{"formula": "C12H20N12Rb2NiO18", "sg": "P-1", "xc": "ML-r2SCAN+rVV10", "longitudinal sound velocity [km/s]": 4.30}